Estimated by a model fitted to DFT

| Formula | Functional | Remark | Work of separation W_sep [J/m²] |
|---|---|---|---|
| orthorhombic ZrSi(010) deposited on tetragonal Sr3Ti2O7(001) | ML-r2SCAN+rVV10 | this method failed a lab check: work of separation | 1.29 |